Surrogate-model predictions

Formula & Space group & Case & Functional & Remark & Transition level (+1/+3) above E$_v$ [eV] \\
\hline
cubic Y2O3 & Ia-3 & Sb on Y's site next to Zr on Y's site & surrogate hybrid DFT (HSE06) & shallow levels aren't counted & 2.96 \\